According to ML-r2SCAN meta-GGA, Mg5Np4Zn15N20 (Pmm2) has a vibrational contribution to the free energy at 600 K of -63 meV per atom.

At the ML-r2SCAN+rVV10 level, Ca2YAuSe4 (P2/m) shows a vibrational contribution to the free energy at 600 K of -200 meV per atom.